RhCo2Sn4 [R-3m] was studied in ML-DFT (r2SCAN), where its SOC-corrected cohesive energy equals 3.9 eV per atom.
Fr2ThF6 [P-62m, hexagonal] was studied in ML-r2SCAN shifted to the HSE06 gap, where its Δn(589 nm) equals 0.009.
Al4SbAs3 [P-43m] was studied in ML-r2SCAN+rVV10 and r2SCAN, where its average LO phonon energy equals 49 meV.
Within ML-DFT (r2SCAN), BaCaF4 [I4_1/amd, tetragonal] is found to have an average LO phonon energy of 45 meV.